Predictions of a model fitted to DFT for possibly hypothetical materials (not first-principles results):

With ML-r²SCAN+U, we obtain for Mn4SiO10 in P42/m, No. 84 a shear modulus of 140 GPa.